Approximate values from a learned model for known or invented materials

Formula & Theory & Valence offset (film less substrate) [eV] \\
\hline
monoclinic Y2MoO6(100) on top of tetragonal GeO2(100) & ML-r2SCAN+rVV10 with HSE06 band edges & 1.03 \\
R-3m AgInO2(01-12) on P21/c As2Se3(010) & ML-r2SCAN+rVV10 with HSE06 band edges & -0.39 \\
Fd-3m La2Hf2O7(110) on Pbam Bi2Al4O9(010) & ML-r2SCAN+rVV10 with HSE06 band edges & -0.19 \\
cubic BaF2(111) on top of rhombohedral NaHF2(11-20), fit 3 & ML-r2SCAN+rVV10 with HSE06 band edges & 0.84 \\
monoclinic ZrSe3(001) on top of rhombohedral SrZrN2(10-14) & ML-r2SCAN+rVV10 with HSE06 band edges & -0.42 \\
TiO2(101) (I4_1/amd) on top of tetragonal WO3(001) & ML-r2SCAN+rVV10 with HSE06 band edges & 0.28 \\
Pmmm KAuO2(010) on Fm-3m CaF2(111), fit 2 & ML-r2SCAN+rVV10 with HSE06 band edges & 5.77 \\
tetragonal InGaSb2(112) [zincblende (110)] on top of zircon-type NbBO4(110) & ML-r2SCAN+rVV10 with HSE06 band edges & 3.81 \\
monoclinic Al2O3(100) on top of tetragonal BiOI(001) & ML-r2SCAN+rVV10 with HSE06 band edges & -0.86 \\
Imma Zn2SnO4(100) [spinel (110)] on I4/mmm Ca2ZnN2(001) & ML-r2SCAN+rVV10 with HSE06 band edges & -2.36 \\
orthorhombic Si2N2O(010) on top of mullite-type Bi2Al4O9(010) & ML-r2SCAN+rVV10 with HSE06 band edges & 0.42 \\
cubic BaZrO3(100) on top of cubic Ge(111), fit 2 & ML-r2SCAN+rVV10 with HSE06 band edges & -3.28 \\
P-4m2 AlInP2(112) [zincblende (110)] on Pnma Ca3AsN(100) & ML-r2SCAN+rVV10 with HSE06 band edges & -0.78 \\
Amm2 SrNb6O16(010) on Fd-3m MgRh2O4(111) & ML-r2SCAN+rVV10 with HSE06 band edges & -1.28 \\
Fm-3m SrTe(100) on Pm-3m Rb3AuO(110) & ML-r2SCAN+rVV10 with HSE06 band edges & -0.21 \\
tetragonal Ba2HfS4(001) on top of hexagonal CdSe(10-10) & ML-r2SCAN+rVV10 with HSE06 band edges & -0.33 \\
tetragonal Ga2Te5(121) on top of cubic Ca3SnO(110) & ML-r2SCAN+rVV10 with HSE06 band edges & -1.38 \\
Fm-3m SrCl2(110) on Cmcm KCuO2(010) & ML-r2SCAN+rVV10 with HSE06 band edges & -1.30 \\
tetragonal InGaAs2(100) [zincblende (110)] on top of tetragonal Sr4As2O(101) & ML-r2SCAN+rVV10 with HSE06 band edges & 0.09 \\
orthorhombic Sb2Se3(101) on top of cubic Si(100) & ML-r2SCAN+rVV10 with HSE06 band edges & -0.20 \\
cubic InAs(110) on top of orthorhombic Sr3As4(110) & ML-r2SCAN+rVV10 with HSE06 band edges & -0.08 \\
tetragonal FeF2(110) on top of monoclinic HfO2(11-1) & ML-r2SCAN+rVV10 with HSE06 band edges & 2.18 \\
P63mc CdBr2(0001) [4H polytype] on P42/mnm SnO2(101) & ML-r2SCAN+rVV10 with HSE06 band edges & 0.39 \\
P4/nmm SnO(001) on Fddd Sc2Te3(001) & ML-r2SCAN+rVV10 with HSE06 band edges & -0.12 \\